# Predictions of a model fitted to DFT for known or invented materials (not first-principles results)

Within ML-r²SCAN+rVV10 with HSE06 band edges, the InS(101) (Pnnm)/BaSnO3(110) (Pm-3m) heterojunction is found to have a valence offset (film less substrate) of 2.27 eV.